These calculated values have been blurred a little, so none is exact

approximate HSE06 run on monoclinic HfO2 [P21/c], missing oxygen atom beside barium at a hafnium site finished: energy lowering upon pairing, Ba_Hf(-2) + v_O(+1) → Ba_Hf–v_O(-1) = 1.9 eV
approximate HSE06 run on 4H-SiC, nearest-neighbor pair of Ge on the Si site and C substituting for Si finished: binding energy of the 0 complex = 0.34 eV